## CaAcLa4Ru2O12 (R-3), at 300 K
ML-r2SCAN results
κ_lat without phonon-isotope scattering: 2.80 W/mK

## Nd2SiO5 (P-3m1), at 300 K
ML-r2SCAN results
κ_lat without phonon-isotope scattering: 3.04 W/mK

## CaCrO3 (P-4m2), at 300 K
ML-r2SCAN+U results
κ_lat without phonon-isotope scattering: 6.8 W/mK

## hexagonal Be3C2Mg (P6_3mc)
ML-r2SCAN results
κ_L (avg., isotopically pure, 300 K, r2SCAN-BTE): 29.1 W/mK

## trigonal FeS2Zn (P3m1), at 300 K
ML-r2SCAN results
κ_lat without phonon-isotope scattering: 16.3 W/mK

## trigonal Ga2Mg2S5 (P-3m1)
ML-r2SCAN+rVV10 results
κ_L (avg., isotopically pure, 300 K, r2SCAN-BTE): 10.1 W/mK

## triclinic Mg2NaO6W (P1), at 300 K
ML-r2SCAN results
κ_lat without phonon-isotope scattering: 3.3 W/mK

## triclinic LaSe6Tl3Y2 (P-1), at 300 K
ML-r2SCAN+rVV10 results
κ_lat without phonon-isotope scattering: 0.79 W/mK